# Approximate values from a learned model for real and hypothetical materials (not first-principles results)

Within ML-r2SCAN meta-GGA, CsRbHf3OF12 [R-3m, no. 166] is found to have an elastic constant (C12) of 42 GPa. CoIrO2 [P21/c] was studied in ML-r2SCAN+rVV10, where its daylight through a 10 nm film equals 41.9 %. Mo on Sr's site in Sr2InTaO6 [C2/m] (in the growth that favours it most) was studied in ML-r2SCAN with HSE06 band edges (remark: further charges may be stable), where its formation energy with Fermi level at valence band top (charge +1) equals -1.15 eV. CuCrTiO6 [Cm, no. 8] was studied in ML-r2SCAN+U, where its density equals 4.17 g/cm³. Sr2MgGe2O7 [P-421m] was studied in ML-r2SCAN shifted to the HSE06 gap, where its refractive index at long wavelengths equals 1.68. Within ML-r2SCAN meta-GGA, Ca4Cu3Ga [Amm2, no. 38] is found to have a states at Fermi level of 0.63 per eV per atom. Within ML-r2SCAN+rVV10, TlScS2 [R-3m, no. 166] is found to have a vibrational free energy (200 K) of 2.7 meV/atom. Within ML-r2SCAN meta-GGA, Ti2MnCoPt2S2 [P-4m2, no. 115] is found to have a spin polarisation of current of -7 %.